Within ML-r²SCAN+U, MnNiNa₂O₄ (P4̄m2, #115) is found to have an electron band mass of 1.3 m0.
Within ML-r²SCAN+rVV10, Sn₄Tl₃HgS₆(010) (P1̄, #2) is found to have an E_vac − E_VBM of 4.5 eV.
Within ML-HSE06 + spin-orbit coupling, the AlGaP (56.25% Al)/AlAsP (43.75% P) heterojunction, (001) orientation, at the in-plane lattice constant of GaAs (remark: this method failed a lab check) is found to have a band offset VBM(Al₀.₅₆₂₅Ga₀.₄₃₇₅P) − VBM(AlAs₀.₅₆₂₅P₀.₄₃₇₅) of 0.1 eV.
Within ML-r²SCAN+rVV10, monolayer SnSe₂ on a TaSe₂ electrode is found to have a W_ad (unrelaxed) of 0.2 J m-2.